Surrogate-model predictions

| compound | space group | system | functional | binding energy Eb for O_Hf^4- + Be_i^0 -> (O_Hf–Be_i)^4- (positive = bound) [eV] |
|---|---|---|---|---|
| orthorhombic HfO2 | No. 29 | Be–O complex (Be_i–O_Hf) | surrogate HSE | 2.7 |